Estimated by a model fitted to DFT

P-6m2 NbN(10-10) on Pm-3m VRh3(111) by ML-r²SCAN+rVV10 -> work of separation 2.86 J m⁻²
hexagonal TiB2(0001) grown on cubic YAg(110) by ML-r²SCAN+rVV10 -> work of separation 3.7 J m⁻²
C2/c Pd5B2(100) on Fm-3m K2Te(111) by ML-r²SCAN+rVV10 (remark: this method failed a lab check: work of separation) -> work of separation 0.93 J m⁻²
orthorhombic W2C(010) grown on cubic VRh3(111) by ML-r²SCAN+rVV10 -> work of separation 5.22 J m⁻²
P6322 Ni3N(11-21) on Pm-3m SrMg(110) by ML-r²SCAN+rVV10 -> work of separation 2.72 J m⁻²
Fm-3m TaN(100) on I4/mcm RbN3(001) by ML-r²SCAN+rVV10 (remark: this method failed a lab check: work of separation) -> work of separation 0.91 J m⁻²
I41md NbAs(101) on I-42d CuAlSe2(101) by ML-r²SCAN+rVV10 (remark: this method failed a lab check: work of separation) -> work of separation 1.69 J m⁻²
cubic Fe3O4(100) grown on orthorhombic In4Se3(010) by ML-r²SCAN+rVV10 (remark: this method failed a lab check: work of separation) -> work of separation 0.55 J m⁻²
cubic LaMg2(111) grown on cubic YIr2(111) by ML-r²SCAN+rVV10 -> work of separation 3.24 J m⁻²
tetragonal Pd4Se(110) grown on tetragonal Gd2BiO2(001) by ML-r²SCAN+rVV10 -> work of separation 3.34 J m⁻²
monoclinic Co2Al9(011) grown on monoclinic BaBiO3(001) by ML-r²SCAN+rVV10 (remark: this method failed a lab check: work of separation) -> work of separation 2.8 J m⁻²
P63/mmc Nb2AlC(10-10) on Pm-3m TmIn3(100) by ML-r²SCAN+rVV10 -> work of separation 2.02 J m⁻²
hexagonal ZrB2(10-11) grown on cubic LaPd3(100) by ML-r²SCAN+rVV10 -> work of separation 3.76 J m⁻²
P63/mmc Mo2GaC(0001) on Pnnm OsAs2(010) by ML-r²SCAN+rVV10 (remark: this method failed a lab check: work of separation) -> work of separation 4.41 J m⁻²
hexagonal V2AlC(0001) grown on cubic Ta(100) by ML-r²SCAN+rVV10 -> work of separation 4.53 J m⁻²
cubic FeRh(100) grown on cubic YRh2(100) by ML-r²SCAN+rVV10 -> work of separation 3.99 J m⁻²
cubic Mo(110) grown on tetragonal Pa(110) by ML-r²SCAN+rVV10 -> work of separation 4.24 J m⁻²
orthorhombic SrNbO3(100) grown on orthorhombic SrZrO3(001) by ML-r²SCAN+rVV10 (remark: this method failed a lab check: work of separation) -> work of separation 2.88 J m⁻²
orthorhombic Mo2C(111) grown on W(100) (Im-3m) by ML-r²SCAN+rVV10 -> work of separation 5.9 J m⁻²
tetragonal Ca4P2O(110) grown on cubic Ge(100) by ML-r²SCAN+rVV10 -> work of separation 1.08 J m⁻²
cubic Fe(110) grown on orthorhombic SrV2O6(100) by ML-r²SCAN+rVV10 (remark: this method failed a lab check: work of separation) -> work of separation 0.85 J m⁻²
Ag(111) on WSi2(110) (molybdenum disilicide structure) by ML-r²SCAN+rVV10 (remark: this method has passed no lab check, and failed one on pairs that react) -> work of separation 2.28 J m⁻²
cubic PdCu3(110) grown on cubic DyH2(110) by ML-r²SCAN+rVV10 -> work of separation 2.8 J m⁻²
rhombohedral LaAlO3(10-14) grown on cubic LuNiSb(110) by ML-r²SCAN+rVV10 -> work of separation 1.23 J m⁻²